Estimates from a network trained on simulations for materials that may not exist (not calculations).

PtNb₆C₄ (space group #63) was studied in ML-r²SCAN, where its plasmonic quality factor −ε_1/ε_2 at 633 nm equals 0.07.
Within ML-r²SCAN, InMgTi₆ (space group #123) is found to have a spectral position of the reflectivity minimum of 462 nm.